Surrogate-model predictions

surrogate r²SCAN+rVV10 gives a NdB6(111)/Xe(100) junction (remark: this method failed a lab check: work of separation) a W_sep of 0.2 J m-2.

surrogate r²SCAN+rVV10 gives RuAl(110) on Nb2O5(100) (remark: this method failed a lab check: a work of adhesion's change between two substrates) a W_sep of 1.49 J m-2.

surrogate r²SCAN+rVV10 predicts that a Pt2B(10-10)/TiRu(100) junction has a W_sep of 4.97 J m-2.

surrogate r²SCAN+rVV10 predicts that P4/mmm SrNb4O6(001) on Pnnm RuSb2(101) (remark: this method failed a lab check: work of separation) has a W_sep of 1.31 J m-2.

surrogate r²SCAN+rVV10 gives a Pd13Te3(100)/hexagonal NbN(10-10) junction a W_sep of 1.91 J m-2.

surrogate r²SCAN+rVV10 predicts that a Cu2GeTe3(010)/LaGa2(10-11) junction has a W_sep of 1.32 J m-2.

surrogate r²SCAN+rVV10 predicts that Pm-3m Cu3Au(110) on I4/mmm TiAl3(001) has a W_sep of 3.57 J m-2.

surrogate r²SCAN+rVV10 gives a LaOF(001)/PbClF(001) junction a W_sep of 0.95 J m-2.

surrogate r²SCAN+rVV10 predicts that F-43m LiZnN(110) on P-3m1 Nd2O2Se(0001) has a W_sep of 1.28 J m-2.

surrogate r²SCAN+rVV10 predicts that a ZrB2(10-11)/LiPb(10-11) junction has a W_sep of 1.6 J m-2.

surrogate r²SCAN+rVV10 predicts that a Cs(111)/TiGe2(001) junction has a W_sep of 0.88 J m-2.

surrogate r²SCAN+rVV10 predicts that Fd-3m C(111) on Pnma SrZnO2(100) has a W_sep of 1.5 J m-2.